Formula, Space group, Case, Method, Remark, Result
MgAg(100) contact to Te(10-10), -, -, ML-r2SCAN+rVV10 with HSE06 band edges, this method failed a lab check, φBn 0.26 eV
LiBeN, P21/c, (112) surface, ML-DFT-r2SCAN, -, ionisation energy 3.85 eV